Surrogate-model predictions (not simulated directly)

Crystal & Space group & Method & ε_inf \\
\hline
CsDySe2 & R-3m & ML-r²SCAN and r²SCAN+rVV10 & 5.12 \\
Ga1 S3 Sc1 & Pnma, no. 62 & ML-HSE06 & 5.36 \\
Mg6TeSe5 & C2/m & ML-r²SCAN and r²SCAN+rVV10 & 6.17 \\
C9H12N2O2S & P2_1, no. 4 & ML-r²SCAN & 2.75 \\